Surrogate-model predictions

| compound | method | remark | result |
|---|---|---|---|
| film of Mg (10-10) on NiSi (001) | estimated r²SCAN+rVV10 | - | interface separation energy 2.3 J/m^2 |
| film of KO (110) on PtS (110) | estimated r²SCAN+rVV10 | - | interface separation energy 1.4 J/m^2 |
| film of V (110) on Ni3Ge (100) | estimated r²SCAN+rVV10 | - | interface separation energy 6.3 J/m^2 |
| film of Ti5Se4 (110) on K (110) | estimated r²SCAN+rVV10 | - | interface separation energy 0.6 J/m^2 |
| film of Rh (100) on BiOBr (001) | estimated r²SCAN+rVV10 | this method failed a lab check: work of separation | interface separation energy 0.9 J/m^2 |
| film of GaSb (100) on OsP2 (101) | estimated r²SCAN+rVV10 | - | interface separation energy 1.8 J/m^2 |
| P-3m1 Ni2In3(0001) on P42/mnm TaO2(110) | estimated r²SCAN+rVV10 | - | interface separation energy 1.2 J/m^2 |
| film of TaN (11-20) (P-6m2) on AgGaSe2 (103) | estimated r²SCAN+rVV10 | this method failed a lab check: work of separation | interface separation energy 1.9 J/m^2 |
| Zr (0001) on TiB (101) (FeB type) | estimated r²SCAN+rVV10 | this method has passed no lab check, and failed one on pairs that react | work of interfacial separation per unit area 4.8 J/m^2 |
| film of LiPd (0001) on Ru7B3 (0001) | estimated r²SCAN+rVV10 | - | interface separation energy 3.3 J/m^2 |
| film of Mo (110) on V (110) | estimated r²SCAN+rVV10 | - | interface separation energy 5.6 J/m^2 |
| In (101) on TiSi (110) (FeB type) | estimated r²SCAN+rVV10 | this method has passed no lab check, and failed one on pairs that react | work of interfacial separation per unit area 1.5 J/m^2 |